# Estimates from a network trained on simulations (not simulated directly)

With ML-HSE06+SOC, we obtain for the In0.1875Al0.8125As/GaAs0.8125Sb0.1875 interface grown on GaAs(110) a predicted band gap of In0.1875Al0.8125As of 1.73 eV.

Calculations on Si0.875Ge0.125/Si0.65625Ge0.34375 on Si0.75Ge0.25(001) with ML-HSE06+SOC yield a predicted band gap of Si0.875Ge0.125 of 1.00 eV.

With ML-HSE06+SOC, we obtain for the In0.125Al0.6875Ga0.1875N/Al0.5625Ga0.4375N interface grown on GaN(0001) a predicted band gap of In0.125Al0.6875Ga0.1875N of 3.95 eV.

Calculations on the AlAs0.125Sb0.875/Al0.25Ga0.75Sb interface grown on InP(001) with ML-HSE06+SOC yield a predicted band gap of AlAs0.125Sb0.875 of 1.21 eV.

Calculations on the In0.25Ga0.75Sb/AlSb interface grown on InP(001) with ML-HSE06+SOC yield a predicted band gap of In0.25Ga0.75Sb of 0.424 eV.

Calculations on the In0.625Ga0.375As/Al0.625Ga0.375As0.125Sb0.875 interface grown on InP(001) with ML-HSE06+SOC yield a predicted band gap of In0.625Ga0.375As of 0.523 eV.

Calculations on the In0.125Ga0.875As/Al0.5625Ga0.4375As interface grown on InP(001) with ML-HSE06+SOC yield a predicted band gap of In0.125Ga0.875As of 0.62 eV.

Calculations on the Al0.75Ga0.25As0.8125P0.1875/Zn0.6875Mg0.3125Se interface grown on InAs(001) with ML-HSE06+SOC yield a predicted band gap of Al0.75Ga0.25As0.8125P0.1875 of 0.95 eV.